Crystal; Functional; Remark; Predicted E_g (without band tails) [eV]
amorphous Ge18Si14Pb7Se61; ML-HSE06; a learned potential made the glass; 2.36